Estimates, from a fitted model

For each compound: ML-estimated band gap [eV]; ML-estimated thermal conductivity k [W/m·K]; ML-estimated volume per atom [Å³]
In0.55Ga0.45As | 0.74 9.1 25
InGa0.85Bi0.15CuS3.5 | 1.81 1.80 22
AuLuN | 1.36 10.8 16.1
Ga5RbSe12Zn4 | 2.42 1.62 25
GaTi3.5Pt0.5Se8 | 0.21 1.07 21
Br4Cu2Hg14O7 | 1.53 0.79 22
Ca2Ge5O18V4 | 2.38 3.41 12.2
Ga4Si4Os | 1.04 5.8 17.2
Tl2Zn0.3Hg2.7Se4 | 1.44 0.275 27
FeO6Sm3 | 2.83 3.18 14.0
BiLaOSTe | 0.38 1.16 25
N3Sc | 2.69 10.5 11.8
SrHBr0.4Cl0.6 (space group P4/nmm, tetragonal) | 4.73 1.51 20
Ga1.21Sb0.79Se0.15 | 0.66 4.18 26
In6Ga2PtO7.6Cl0.4 | 1.68 3.73 15.3
Ti0.5Ge0.5O2 | 3.48 4.97 10.1
Mg0.01Sr7.997Si2.043Bi7.949Se24 | 0.84 0.459 28
PdSiP | 0.97 9.6 16.0
Cs2SnI3.9Cl2.1 | 1.78 0.414 40
GeS0.4Se0.6 | 1.33 1.39 22
In3O11PbPr3 | 3.10 2.00 13.9
Sc2Se3 | 1.52 2.88 24
Ga2S2Te (space group I41md, tetragonal) | 2.50 2.58 26
Cu1.5Ag0.5ZnSnSe4 | 0.98 1.67 24